Neural-network predictions (not simulated directly)

Dy₁₁Ni₄Pt₉ (#65) / ML-r2SCAN / rms Fermi velocity: 4.04 ×10⁵ m/s
Li₁₂ZrCr₂FeCl₂₂ (#2) / ML-r²SCAN+U+rVV10 / net magnetic moment: 0.126 μB per atom
Ta6IrCl17 (C2) / ML-r²SCAN+U+rVV10 and PBEsol+U / largest clamped film e31f: 0.111 C/m²
Ag5Zn3 (Cmmm) / ML-r2SCAN / Young's modulus: 70 GPa
WIr₄Pd (#14) / ML-r2SCAN / colour CIELAB (L*): 85.7
V₅Cr₄Mg (#123) / ML-r2SCAN / transverse sound speed: 2.91 km/s
Zr₃Ta₉SeS (#65) / ML-r2SCAN / interband ε2 (0.75 eV): 61
C10H8BaCl4N2 (P21/c) / ML-r²SCAN + spin-orbit coupling / conduction spin splitting coefficient α: 0.0000 eV Å
Ag₃BiO₃ (#217) / ML-r2SCAN / strongest infrared line: 457 cm-1
GaS₂Cl₂ (#2), at 300 K / ML-r²SCAN+rVV10 / median free path (heat carriers): 17.1 nm
YSbRuF₂ (#119) / ML-r2SCAN / Poisson ratio: 0.326
Y₂Pd₃Sn (#194) / ML-r2SCAN / mean interband ε2 from 800 to 2500 nm: 36.3
CaAuIr (P4/m) / ML-r2SCAN / volume: 19.9 Å³ per atom
NbVSiO5 (P-1) / ML-r²SCAN+rVV10 shifted to the HSE06 gap / onset of direct absorption at 10 per μm: 1.66 eV
GdTl₂FeO₄ (#164) / ML-r²SCAN+U shifted to the HSE06 gap / refractive index at 589 nm (across c): 2.78
HfAuZn (#194) / ML-r2SCAN / formation energy with spin-orbit coupling: -0.47 eV/atom
CuPd(110) in contact with Sc-terminated ScB₂(0001) / ML-r²SCAN+rVV10 (remark: this method failed a lab check) / contact angle: 1 degrees
Ba11Sr4Ga9 (Cmmm) / ML-r2SCAN / rms Fermi velocity: 2.34 ×10⁵ m/s
Al8Zn3S14 (P63/m) / ML-r²SCAN + spin-orbit coupling / valence spin splitting: 0.00 meV
Ir2WO7 (Pc) / ML-r²SCAN+rVV10 / states at Fermi level: 0.282 per eV per atom
Cs₈As₂Te (#71) / ML-r²SCAN+rVV10 shifted to the HSE06 gap / estimated onset above band gap: 0.467 eV
Sc₃Sr₂Ni₃ (#193) / ML-r2SCAN / absorption of a small sphere in water (400 to 700 nm): 20.3 μm²/μm³
Y₁₅ZnCo₂Si₃Pt₄ (#166) / ML-r2SCAN / permittivity at 633 nm (ε1): 0.5
Sr₂Pd₃Al (#166) / ML-r2SCAN / interband ε2 (0.75 eV): 45.7
Cs₃Ca₂NpSe₆ (#12), (401̄) slab, from the bulk band edges / ML-HSE06 / electron affinity: 3.06 eV
Sr₂InAlO₅ (#36) / ML-r²SCAN shifted to the HSE06 gap / birefringence at 589 nm: 0.035
Na3LiCoTeO6 (C2), (201) surface / ML-r²SCAN+U / estimated gap at face: 2.34 eV
CrPd₅S (#123) / ML-r2SCAN / elastic constant (C33): 215 GPa
CdZn₂As₂ (#164) / ML-r2SCAN / interband ε2 (1 eV): 1.18
NiSrTa₂O₇ (#71) / ML-r2SCAN / estimated gap slope with log volume: 1.74 eV
Ir(111) in contact with Al-terminated Ti₂AlC(0001) / ML-r²SCAN+rVV10 (remark: this method failed a lab check) / contact angle: 50 degrees
Sc₆InRh₅ (#71) / ML-r2SCAN / daylight through a 10 nm film: 49.9 %